Estimates for ideal, clean interfaces

[ML-estimated r2SCAN+rVV10] CaAg (111) (Cmcm)/Sr2Ge (100) (Pnma) junction (remark: this method failed a lab check: work of separation): work of separation = 0.9 J/m²
[ML-estimated r2SCAN+rVV10] LaRu2 (100) (Fd-3m)/CuI (100) (F-43m) junction (remark: this method failed a lab check: work of separation): work of separation = 1.7 J/m²
[ML-estimated r2SCAN+rVV10] LaS (100) (Fm-3m)/LaMg (110) (Pm-3m) junction: work of separation = 1 J/m²
[ML-estimated r2SCAN+rVV10] LiTl (110) (Pm-3m)/Rh2P (111) (Fm-3m) junction: work of separation = 2.1 J/m²
[ML-estimated r2SCAN+rVV10] AuSn (10-10) (P63/mmc)/LaCu2 (10-11) (P6/mmm) junction: work of separation = 2.3 J/m²
[ML-estimated r2SCAN+rVV10] P63mc GaN(10-10) on Pnnm RuAs2(010): work of separation = 1.8 J/m²
[ML-estimated r2SCAN+rVV10] P63/mmc Hf(10-10) on Pnma Li3PO4(100) (remark: this method failed a lab check: work of separation): work of separation = 1.8 J/m²
[ML-estimated r2SCAN+rVV10] Y2C (10-14) (R-3m)/V3Si (100) (Pm-3n) junction: work of separation = 2.6 J/m²
[ML-estimated r2SCAN+rVV10] TaO2 (100) (P42/mnm)/HfSi (001) (Pnma) junction: work of separation = 1.3 J/m²
[ML-estimated r2SCAN+rVV10] I41/amd Sn(100) on P6/mmm NbB2(11-20): work of separation = 1.9 J/m²
[ML-estimated r2SCAN+rVV10] R-3m LaCuO2(01-12) on F-43m GaAs(110): work of separation = 0.7 J/m²
[ML-estimated r2SCAN+rVV10] Mn2Au (001) (I4/mmm)/CdSe (11-20) (P63mc) junction (remark: this method failed a lab check: work of separation): work of separation = 1.4 J/m²
[ML-estimated r2SCAN+rVV10] Ta2Si (101) (I4/mcm)/Ag2ZnSnS4 (110) (I-42m) junction (remark: this method failed a lab check: work of separation): work of separation = 2.5 J/m²
[ML-estimated r2SCAN+rVV10] P-4m2 AlInAs2(112) [zincblende (110)] on F-43m TiCoSb(110): work of separation = 2.3 J/m²
[ML-estimated r2SCAN+rVV10] TiGe2 (111) (Fddd)/Mg (10-10) (P63/mmc) junction: work of separation = 1.6 J/m²
[ML-estimated r2SCAN+rVV10] I4/mcm Nb5Si3(110) on Pbcn V2C(110): work of separation = 4.8 J/m²